Output of a DFT surrogate.

ZnPdRhZr (#216) was studied in ML-r2SCAN, where its ħω_p equals 5.18 eV. Within ML-r2SCAN, Ni4TiSrGe4 (#123) is found to have a bulk modulus B0 of 108 GPa. Within ML-r2SCAN, La2SiO4Se (Pbcm) (remark: without LO-TO splitting) is found to have a highest-frequency Γ mode without LO–TO splitting of 960 cm⁻¹. Within ML-r²SCAN+rVV10 with HSE06 band edges, TbN(100) (Fm-3m) with a CoSn(10-10) (P6/mmm) overlayer (remark: this method failed a lab check; 4f levels left out) is found to have an electron barrier height of -0.11 eV. YCe3Na4S8 (#166) was studied in ML-r2SCAN (remark: without LO-TO splitting), where its highest-frequency Γ mode without LO–TO splitting equals 279 cm⁻¹. TiRe on top of CdZnTe2(110) was studied in ML-r2SCAN, where its interface energy equals 0.65 J/m2. amorphous Zn0.36Sb0.24Te0.18Se0.22 was studied in ML-r²SCAN+rVV10 (remark: a learned potential made the glass), where its material density equals 5.46 g/cc. Within ML-r²SCAN+rVV10, PbBa3Cl8 (#139) is found to have a predicted band gap of 4.84 eV. Within ML-r²SCAN+rVV10, Sn2RhHo5 (#62) (remark: 4f levels left out) is found to have a predicted band gap of 0.00 eV. The (010) face of Nb3Cu2La3 (#63) was studied in an ML model of the study of adsorption in HSE06+D4 (starting from r²SCAN's structures), where its energy change on hydrogen adsorption using the HSE06 hybrid functional with Grimme's D4 dispersion equals -0.90 eV. Within ML-r2SCAN, amorphous Co0.79Fe0.11B0.1 (remark: a learned potential made the glass; the modulus is about 15% above a fully relaxed glass's) is found to have an elastic modulus of 160 GPa. The (001) face of SnZnAsP (#24) was studied in ML-RPBE, where its DFT-RPBE adsorption energy E_ads of O equals 0.48 eV. PtZrAl (#12) was studied in ML-r2SCAN, where its shear modulus of elasticity equals 66 GPa. Within ML-r²SCAN+rVV10, KGe30MoTe8Se24 (#8) is found to have a shear modulus of elasticity of 21.2 GPa. monolayer SnS2 on VSe2 was studied in ML-r²SCAN+rVV10, where its energy per unit area to separate the interface into unrelaxed slabs equals 0.24 J/m2. Within ML-r²SCAN with HSE06's shift, amorphous Ta0.48Ge0.23Se0.29 (remark: a learned potential made the glass; this method failed a lab check) is found to have a predicted Tauc gap of 2.27 eV. monolayer BiOCl on Y(10-10) was studied in ML-r²SCAN+rVV10 with HSE06 band edges (remark: this method failed a lab check), where its electron barrier height equals 0.42 eV. Within ML-r2SCAN, InIr7 (#123) is found to have a ΔEf of 0.01 eV/atom. Pt6MnHf (#123) was studied in ML-r2SCAN, where its ħω_p equals 4.55 eV. Within ML-r²SCAN+rVV10, TlNa5K6Cl14 (#7) is found to have a ΔEf of -1.99 eV/atom. Within ML-HSE06, the (321) face of Ni2NaKO4 (#1) (from the bulk band edges) is found to have a VBM depth below vacuum of 5.12 eV. Within ML-r²SCAN with HSE06 band edges, an oxygen vacancy defect in W2GaAgO8 (#1) (remark: further charges may be stable) is found to have a (+1/0) defect level above the top of the valence band of 2.51 eV. Al4PdIr3 (#146) was studied in ML-r2SCAN, where its ΔEf equals -0.91 eV/atom. Within ML-PBEsol, the (311) face of BaReTi2 (#225) is found to have a surface energy σ of 0.65 J/m2. Within ML-r²SCAN+D3, amorphous Ge16As16Se68 (remark: a learned potential made the glass) is found to have a predicted bandgap without tail states of 1.79 eV. VCaSiTe2Se2 (#64) was studied in ML-HSE06, where its predicted band gap equals 1.71 eV. Dilute-limit Ge incorporation in fcc Mg was studied in ML-r2SCAN, where its ΔH_sol (elemental solute reference) equals -0.26 eV. Within ML-r²SCAN with HSE06's shift, amorphous Ta0.9Sn0.1O2.45 (remark: a learned potential made the glass; this method failed a lab check) is found to have a predicted Tauc gap of 4.58 eV. amorphous Ge0.14As0.23Te0.26S0.37 was studied in ML-r²SCAN+D3 (remark: a learned potential made the glass), where its predicted bandgap without tail states equals 1.49 eV. a-Sc0.5P0.5O1.22N0.52/GaN was studied in ML-r²SCAN with hybrid band edges (remark: a learned potential made the glass; this method failed a lab check), where its ΔEc (Sc0.5P0.5O1.22N0.52 relative to GaN) equals 2.68 eV. The (0001) face of Ag5Ge3 (#166) was studied in ML-r2SCAN, where its workfunction equals 4.39 eV. A silicon atom occupying an aluminum lattice site in AlN (#136) (in the growth limit that most favours this defect) was studied in ML-r²SCAN with HSE06 band edges (remark: further charges may be stable), where its formation energy with the Fermi level at midgap equals -0.41 eV.